{"compound": "K2ZnCo2O8·2H2O", "space_group": "#15", "method": "ML-r2SCAN", "CBM effective mass [mₑ]": 7.8}
{"compound": "C4H12AgNS5", "space_group": "#9", "method": "ML-r2SCAN+rVV10", "CBM effective mass [mₑ]": 2.26}